Approximate values: calculated results with some random noise added.

Approximate dielectric-dependent hybrid with spin–orbit coupling puts the valence band lineup (β-Al₀.₇₅Ga₁.₂₅O₃ measured from β-Ga₂O₃) for a β-(Al₀.₃₇₅Ga₀.₆₂₅)₂O₃/β-Ga₂O₃ heterostructure grown on β-Al₀.₅In₀.₂₅Ga₁.₂₅O₃(001) (remark: this method failed a lab check: barrier for holes) at about 0.00 eV.
For reference, the approximate HSE06 with spin–orbit coupling valence band lineup (Al₀.₅₆₂₅Ga₀.₄₃₇₅As₀.₄₃₇₅Sb₀.₅₆₂₅ measured from GaAs₀.₂₅Sb₀.₇₅) for an Al₀.₅₆₂₅Ga₀.₄₃₇₅As₀.₄₃₇₅Sb₀.₅₆₂₅/GaAsSb (75% Sb) heterostructure grown on GaAs₀.₂₅Sb₀.₇₅(001) is about -0.19 eV.
Our approximate HSE06 with spin–orbit coupling estimate of the valence band lineup (Al₀.₆₂₅Ga₀.₃₇₅As₀.₁₂₅P₀.₈₇₅ measured from GaAs₀.₅P₀.₅) for an Al₀.₆₂₅Ga₀.₃₇₅As₀.₁₂₅P₀.₈₇₅/GaAsP (50% P) heterostructure grown on Al₀.₃₇₅Ga₀.₆₂₅P(110) is about -0.7 eV.
The predicted valence band lineup (Cd₀.₈₁₂₅Mg₀.₁₈₇₅S₀.₈₁₂₅Te₀.₁₈₇₅ measured from Zn₀.₅₆₂₅Mg₀.₄₃₇₅Se) for a Cd₀.₈₁₂₅Mg₀.₁₈₇₅S₀.₈₁₂₅Te₀.₁₈₇₅/ZnMgSe (56.25% Zn) heterostructure grown on InP(110), using approximate HSE06 with spin–orbit coupling, is 0.3 eV.
Note on an In₀.₁₂₅Al₀.₈₁₂₅Ga₀.₀₆₂₅N/AlGaN (12.5% Al) heterostructure grown on GaN(0001) (remark: this method failed a lab check: barrier for holes): valence band lineup (In₀.₁₂₅Al₀.₈₁₂₅Ga₀.₀₆₂₅N measured from Al₀.₁₂₅Ga₀.₈₇₅N) with approximate HSE06 with spin–orbit coupling is -0.30 eV.
Using approximate HSE06 with spin–orbit coupling, we find that the valence band lineup (In₀.₆₂₅Ga₀.₃₇₅As₀.₆₂₅P₀.₃₇₅ measured from In₀.₇₅Ga₀.₂₅As₀.₈₇₅P₀.₁₂₅) for In0.625Ga0.375As0.625P0.375/In0.75Ga0.25As0.875P0.125 on InP(001) is about -0.1 eV.
